ML estimates for possibly hypothetical materials (not calculations).

ML-r2SCAN+rVV10 run on FrNa2BS3 (space group Pmmn) finished: predicted band gap = 2.85 eV
ML-r2SCAN+rVV10 run on amorphous Si0.28In0.26W0.24Zn0.22Ox (remark: a learned potential made the glass) finished: density = 5.27 g/cm³
ML-r2SCAN+rVV10 run on Bi(0001) in contact with bixbyite-structured Y2O3(110) (remark: this method failed a lab check) finished: work of separation = 0.46 J/m²
ML-r2SCAN run on Ga3Pr5O12 (space group P1) finished: bulk modulus = 139 GPa
ML-r2SCAN with HSE06 band edges run on Y3Cu3Sb4 (space group I-43d), substitutional carbon on the antimony site (remark: further charges may be stable) finished: transition level above valence band (0/-1) = 0.06 eV
ML-DD-r2SCANH with spin-orbit coupling run on CsRb2V3W6S18 (space group R3c) finished: predicted band gap = 1.93 eV
ML-r2SCAN run on crystalline NiW gate electrode on a-ZrO2 (remark: a learned potential made the glass) finished: unrelaxed work of separation = 3.09 J/m²
ML-r2SCAN+rVV10 with HSE06 band edges run on AlZn2InTe2 (space group Pc), antisite zinc on the indium sublattice, at the allowed chemical potentials that minimize its formation energy (remark: further charges may be stable) finished: formation energy with Fermi level in mid gap = 0.55 eV